Estimates from a network trained on simulations for materials that may not exist (not calculations).

Calculations on BaF2(111) with an Ir(111) overlayer with ML-r²SCAN+rVV10 with HSE06 band edges yield an electron barrier of 4.20 eV.
With ML-r²SCAN+rVV10 with HSE06 band edges, we obtain for AlN(11−20) with a Pd(001) overlayer an electron barrier of 3.46 eV.